| Formula | Space group | Theory | Remark | Result |
|---|---|---|---|---|
| NaLuMg6S8 | Fm-3m | ML-HSE06 hybrid DFT | - | predicted VBM–CBM gap 3.80 eV |
| monoclinic Zn4MnS5 | Cm | ML-r2SCAN+rVV10 | - | me* 0.32 mₑ |
| SrHfO3(010)/PtP2(110) stack | - | ML-r2SCAN+rVV10 | this method failed a lab check | work of separation (WoS) 1.17 J/m^2 |
| Li4Ca2Ti5W3O20 | C2/m | ML-HSE06 hybrid DFT | - | predicted VBM–CBM gap 0.71 eV |
| Au5Sn/ZnO(0001) stack | - | ML-r2SCAN with HSE06 band edges | this method failed a lab check | n-type Schottky barrier height -0.06 eV |
| Sb(0001)–MgTiO3(10−14) interface | - | ML-r2SCAN+rVV10 | this method failed a lab check | interfacial cleavage energy 0.34 J/m^2 |
| tetragonal BaPdPtIn2(102) | P4/nmm | ML-RPBE | - | DFT (RPBE) adsorption energy for C* 3.58 eV |
| rhombohedral Bi6IrO12(2-1-13) | R3 | ML-RPBE | - | DFT (RPBE) adsorption energy for O* 2.53 eV |